Learned estimates of DFT results for materials that may not exist (not calculations).

Crystal & Space group & Case & Theory & Remark & Transition level ε(+1/0) measured from the VBM [eV] \\
\hline
monoclinic ErMoO$_4$Br & No. 12 & erbium-on-molybdenum antisite defect (Er$_{Mo}$) & ML-HSE06 & further charges may be stable; 4f levels left out & 0.3 \\
Be2SnGeAs4 & I-4 & Cr on Be's site & ML-HSE06 & further charges may be stable & 0.2 \\
trigonal MgZnSe$_2$ & No. 156 & aluminum-on-zinc substitution (Al$_{Zn}$) & ML-HSE06 & further charges may be stable & 2.8 \\
trigonal Sc$_2$CF$_2$ & No. 164 & hafnium-on-scandium substitution (Hf$_{Sc}$) & ML-HSE06 & further charges may be stable & 1.8 \\
rhombohedral Ga$_6$B$_4$O$_{15}$ & No. 167 & nickel-on-gallium substitution (Ni$_{Ga}$) & ML-r2SCAN with HSE06 band edges & further charges may be stable & 1.5 \\
monoclinic Sr$_5$Ga$_6$O$_{14}$ & No. 14 & lithium-on-strontium substitution (Li$_{Sr}$) & ML-HSE06 & further charges may be stable & 0.5 \\
orthorhombic SrAl$_2$Se$_4$ & No. 70 & manganese-on-aluminum substitution (Mn$_{Al}$) & ML-r2SCAN+rVV10 with HSE06 band edges & further charges may be stable & 0.7 \\
WMoS4 & P-3m1 & Ta on Mo's site & ML-r2SCAN+rVV10 with HSE06 band edges & further charges may be stable & 0.0 \\
CuAlSe2 & I-42d & Cr on Cu's site & ML-DD-RSH-CAM & further charges may be stable & 1.6 \\
monoclinic SiSeS & No. 14 & phosphorus-on-silicon substitution (P$_{Si}$) & ML-r2SCAN+rVV10 with HSE06 band edges & further charges may be stable & 1.9 \\
rhombohedral Bi$_3$SbTe$_6$ & No. 166 & iodine-on-tellurium substitution (I$_{Te}$) & ML-DD-RSH-CAM & further charges may be stable & 0.6 \\
orthorhombic KNbO$_3$ & No. 38 & hydrogen in an interstitial position (H$_{i}$) & ML-r2SCAN+rVV10 with HSE06 band edges & further charges may be stable & 3.3 \\
cubic SrF$_2$ & No. 225 & hydrogen in an interstitial position (H$_{i}$) & ML-HSE06 & further charges may be stable & 6.0 \\
SrBe2N2 & I4/mcm & O on N's site & ML-DD-RSH-CAM & further charges may be stable & 3.8 \\
hexagonal MgO & No. 194 & nitrogen-on-oxygen substitution (N$_{O}$) & ML-HSE06 & further charges may be stable & 0.9 \\
monoclinic TlSbO$_2$ & No. 15 & thallium vacancy (V$_{Tl}$) & ML-r2SCAN with HSE06 band edges & further charges may be stable & 0.2 \\